Estimated by a model fitted to DFT

ML-predicted HSE06 predicts that a complex of Se replacing an As atom and Sn substituting for Ga in cubic GaAs has a binding energy when E_F lies at mid-gap of -0.48 eV. ML-HSE06 gives the 1NN complex of the P-on-In substitution with Mo occupying one In site in bixbyite In2O3 a binding energy with pair and constituents neutral of 0.44 eV.